At the ML model of the study of a defect (r2SCAN, against HSE06's band edges) level, interstitial carbon in sinoite (disilicon dinitride oxide) (remark: further charges may be stable) shows a defect's formation energy in mid-gap, under the growth that favours it of 5.14 eV.